Predictions of a model fitted to DFT for known or invented materials (not calculations)

1. tetragonal VNi$_{2}$Al$_{3}$ in No. 123: ML-DFT (r2SCAN) least unscreened plasma energy over polarisations 2.91 eV
2. monoclinic Mn$_{4}$PSe$_{5}$ in No. 12, neutral P-site vacancy, P-rich: ML-DFT (r2SCAN) unrelaxed formation energy 1.76 eV
3. monoclinic BaAg$_{2}$GeAs in No. 11: ML-r2SCAN+rVV10 cohesive energy 3.60 eV/atom
4. monoclinic Rh$_{6}$IrCu in No. 12: ML-DFT (r2SCAN) interband ε2 (1.25 eV) 78